Surrogate-model predictions

crystal; functional; remark; work of separation [J/m²]
TiC(100)/RuO2(110) junction; ML-predicted r2SCAN+rVV10; -; 3.06
Fm-3m Co2MnAl(100) on Pnma SrHfO3(010); ML-predicted r2SCAN+rVV10; this method failed a lab check: work of separation; 2.17